Estimates from a network trained on simulations for real and hypothetical materials (not simulated directly)

crystal, space group, theory, result
Fe2In2MgO7, "P4mm, No. 99", ML-r2SCAN+U and HSE06, high-frequency dielectric constant ε∞ 4.28
BaRb2SnTe4, "P21212, No. 18", ML-r2SCAN and r2SCAN+rVV10, high-frequency dielectric constant ε∞ 5.58
Al2As3In, "Cc, No. 9", ML-r2SCANh, high-frequency dielectric constant ε∞ 8.8
CCl3Eu2LiN2, "Fd-3m, No. 227", ML-r2SCAN and HSE06, high-frequency dielectric constant ε∞ 3.33
Ba2F10Zn3, "C2/m, No. 12", ML-r2SCAN, electronic part of the relative permittivity at the r²SCAN level 2.48
Cu3Hf2InO16P4, "I-42m, No. 121", ML-HSE06, high-frequency dielectric constant ε∞ 3.32
B4F2O11Pr4, "C2/c, No. 15", ML-HSE06, high-frequency dielectric constant ε∞ 3.30
Ca2N3NaSi, "P21/c, No. 14", ML-HSE06, high-frequency dielectric constant ε∞ 4.33
GeS3Zn2, "Cc, No. 9", ML-r2SCAN, electronic part of the relative permittivity at the r²SCAN level 6.79
BaCuFO4P, "P212121, No. 19", ML-HSE06, high-frequency dielectric constant ε∞ 2.97
KMgPO4, Pna21, ML-r2SCAN, high-frequency dielectric constant ε∞ 2.25
AgS2Y, "R3m, No. 160", ML-r2SCAN and PBEsol+U, high-frequency dielectric constant ε∞ 6.93
Ba2Sr2Ni8V7MoO32, P1, ML-HSE06, high-frequency dielectric constant ε∞ 4.20
B5CP5Si, "P3m1, No. 156", ML-HSE06, high-frequency dielectric constant ε∞ 8.3
BO6Sc3, "Pnma, No. 62", ML-r2SCAN, high-frequency dielectric constant ε∞ 4.06
GaGeIn3Sb4Si, "Cm, No. 8", ML-r2SCAN, electronic part of the relative permittivity at the r²SCAN level 16.6
Sr3In2O6, I4/mmm, ML-r2SCAN, electronic part of the relative permittivity at the r²SCAN level 3.89
BaBeMgTe3, "Fmmm, No. 69", ML-r2SCAN, electronic part of the relative permittivity at the r²SCAN level 6.69
Ba2NiN2, I4/mmm, ML-r2SCAN and HSE06, high-frequency dielectric constant ε∞ 5.80
Ca2MgMoO6, "P21/c, No. 14", ML-HSE06, high-frequency dielectric constant ε∞ 4.21
Bi4Cu3Sc3, "I-43d, No. 220", ML-r2SCANh, high-frequency dielectric constant ε∞ 29.6
P2Sr2Te6, "P21/c, No. 14", ML-r2SCAN, electronic part of the relative permittivity at the r²SCAN level 8.2
NaMo2O4, C2/c, ML-r2SCAN+U and HSE06, high-frequency dielectric constant ε∞ 5.53
Pb9HfO11, P63/mcm, ML-r2SCAN and r2SCAN+rVV10, high-frequency dielectric constant ε∞ 5.62
Cl6Rb2Te, "Fm-3m, No. 225", ML-HSE06, high-frequency dielectric constant ε∞ 3.25
Sr3CoScO6, R-3c, ML-r2SCAN+U, high-frequency dielectric constant ε∞ 4.33
Cs2Mn2S3Sc6Se9, "C2, No. 5", ML-r2SCAN and r2SCAN+rVV10, high-frequency dielectric constant ε∞ 6.43
Sr5Mo2H16F2, Pnma, ML-r2SCAN and HSE06, high-frequency dielectric constant ε∞ 3.86
CaLa4O9Se, "P1, No. 1", ML-r2SCANh, high-frequency dielectric constant ε∞ 3.92
LiNbS3, "P21/c, No. 14", ML-r2SCAN, electronic part of the relative permittivity at the r²SCAN level 9.3
CsN4NbW, "R-3m, No. 166", ML-r2SCAN, electronic part of the relative permittivity at the r²SCAN level 5.59
LiNbO5Ti, "I4/m, No. 87", ML-r2SCANh, high-frequency dielectric constant ε∞ 4.29